# Values estimated by a neural network for known or invented materials

SeTa2O6 (P2/m) / ML-DFT (r2SCAN) / D_calc: 7.21 g cm⁻³
Ga3PSe3 (Pmn2_1) / ML-DFT (r2SCAN) / D_calc: 4.77 g cm⁻³